Machine-learning estimates for possibly hypothetical materials:

SrMg₂N₂(0001) [P3̄m1]/RbYS₂(0001) [R3̄m]
functional: ML-r²SCAN+rVV10
interfacial dipole energy: 0.64 eV

C2/m SrBi2O4(100) on Pm-3m CaSnSe3(100), fit 2
functional: ML-r²SCAN+rVV10
interfacial dipole energy: -1.15 eV

CaTe(100) [Fm3̄m]/Y₂S₃(101̄) [P2₁/m]
functional: ML-r²SCAN+rVV10
interfacial dipole energy: -0.31 eV

P4/mmm NbIr(110) on I4/mmm Ba4As2O(001)
functional: ML-r²SCAN+rVV10
interfacial dipole energy: 2.35 eV

MgBr₂(0001) [P3̄m1]/SrO₂(001) [I4/mmm]
functional: ML-r²SCAN+rVV10
interfacial dipole energy: -0.08 eV

AuBr(001) [P4₂/ncm]/BaTiO₃(100) [P4mm]
functional: ML-r²SCAN+rVV10
interfacial dipole energy: -0.22 eV

CrSb(101̄0) [P6₃/mmc]/Bi₂O₂Se(112) [I4/mmm]
functional: ML-r²SCAN+rVV10
interfacial dipole energy: 0.94 eV

Ba₂ZnN₂(101) [I4/mmm]/SnO(001) [P4/nmm]
functional: ML-r²SCAN+rVV10
interfacial dipole energy: -2.23 eV

YSi(001) [Cmcm]/SnSe₂(0001) [P3̄m1]
functional: ML-r²SCAN+rVV10
interfacial dipole energy: -2.30 eV

Ar(100) [Fm3̄m]/MoTe₂(0001) [P6₃/mmc]
functional: ML-r²SCAN+rVV10
interfacial dipole energy: -0.14 eV

SrS(100) [Fm3̄m]/RbDyO₂(0001) [R3̄m]
functional: ML-r²SCAN+rVV10
interfacial dipole energy: 0.45 eV

ZnS(0001)A [P6₃mc] [4H polytype]/Ca₂ZnN₂(001) [I4/mmm]
functional: ML-r²SCAN+rVV10
interfacial dipole energy: 2.51 eV